Within ML-HSE06 hybrid DFT, BaMg$_{5}$O$_{6}$ (001) (C2/m) (from the bulk band edges) is found to have an ionization energy of 3.86 eV. Within ML-r2SCAN+rVV10, Be$_{3}$As$_{4}$ (100) (Fdd2) (from the bulk band edges) is found to have an ionization energy of 5.19 eV. Within ML-HSE06 + spin-orbit coupling, the Zn$_{0.1875}$Cd$_{0.8125}$Se/InAs heterojunction on a (001) InP substrate (remark: this method failed a lab check) is found to have a conduction-band edge of InAs above that of Zn$_{0.1875}$Cd$_{0.8125}$Se of -0.25 eV. Within an ML model of a learned potential, amorphous Si64Mg30Al6 oxide is found to have a density (d) of 2.43 g/cc. a-Ga$_{0.08}$Si$_{0.01}$Te$_{0.12}$Se$_{0.79}$ was studied in ML-r2SCAN+D3 (remark: a learned potential made the glass), where its predicted gap without tail states equals 1.24 eV. Within ML-r2SCAN meta-GGA, In$_{2}$TeO$_{6}$ (indium tellurate) (P4$_{2}$/mnm) is found to have an enthalpy of formation of -1.55 eV per atom. Pd$_{7}$In (I4/mmm) was studied in ML-r2SCAN, quasi-harmonic to first order, where its mean linear thermal expansion coefficient at 300 K from r2SCAN equals 12.2 ppm/K. amorphous Al79Ta14La7 oxide was studied in ML-r2SCAN with HSE06's shift (remark: a learned potential made the glass; this method failed a lab check), where its predicted Tauc band gap equals 5.34 eV. Within ML-r2SCAN+rVV10, a-Al$_{0.4}$Si$_{0.3}$B$_{0.3}$O$_{1.65}$ (remark: a learned potential made the glass) is found to have a mass per unit volume of 2.37 g/cc. Within ML-r2SCAN meta-GGA, Ta$_{2}$Ti$_{3}$Si$_{6}$S$_{4}$ (R3m) is found to have a predicted energy gap of 0.00 eV. Cs2HgBr2F2 (I4/mmm) was studied in ML-r2SCAN+rVV10, where its m$_{h}$ equals 2.40 m₀. Within ML-HSE06 hybrid DFT, In$_{2}$GaAlO$_{6}$ (20-1) (Cm) (from the bulk band edges) is found to have an ionization energy of 8.35 eV. K$_{4}$TaTlTeSe$_{8}$ (P-1) was studied in ML-r2SCAN, averaged at 300 K, over all directions, where its average hole effective mass equals 3.3 m₀. MgGa$_{2}$SnAs$_{4}$ (I-42m) was studied in ML-r2SCAN meta-GGA, where its Tr(κ$_{L}$)/3 of the isotopically pure material at 300 K (BTE, r2SCAN functional) equals 16.9 W/m·K. Mg$_{8}$Al$_{9}$In$_{4}$Sb$_{3}$Pd$_{4}$Rh$_{4}$ (10-10) (P3m1) was studied in ML-RPBE, where its H adsorption energy (RPBE) equals -0.21 eV. S on N's site in La4N2S3 (C2/c) (in the growth that favours it most) was studied in ML-r2SCAN+rVV10 with HSE06 band edges (remark: further charges may be stable), where its defect formation enthalpy with the Fermi energy at midgap equals 0.43 eV.